This document contains no calculations or measurements, only machine-learned estimates of what each named method would give. Some random noise has been added.

What does ML-estimated r2SCAN+rVV10 give for the work of separation of the Al (001)/TiSi₂ (111) (C54 type) junction incorporating H at 0.31 monolayer coverage (remark: this method has passed no lab check, and failed one on pairs that react)? about 1.51 J/m2.
ML-estimated hybrid DFT (HSE06) puts the binding energy (positive if they attract) (between neutral defects) for zinc-site arsenic adjacent to a palladium interstitial in ZnSe at 1.9 eV.
The segregation energy (best interface site versus semiconductor bulk, negative values favour pile-up) that ML-estimated DFT (r2SCAN) assigns to the MoAl₅/Ge (111) interface with C at an interstitial site (remark: an idealized interface) is -2.56 eV.
System: the Mn_i defect at the interface that Si (110) forms with Na (remark: an idealized interface); functional: ML-estimated DFT (r2SCAN); interfacial dopant segregation energy: about -1.2 eV.
The ML-estimated hybrid DFT (HSE06) trap binding energy (last interstitial only, all species neutral, positive if trapped) for a complex of one vacancy and four Sn on adjoining lattice sites in diamond-cubic Ge (Fd-3m) with interstitial Pt attached is 2.1 eV.
For an interstitial Ru atom at the junction of CuS₂ (relaxed from COD 9000742) and Si (110) (remark: an idealized interface), the solute segregation energy (energy with the dopant at its preferred interface site less that with it in the semiconductor) at the ML-estimated DFT (r2SCAN) level of theory is about -1.01 eV.
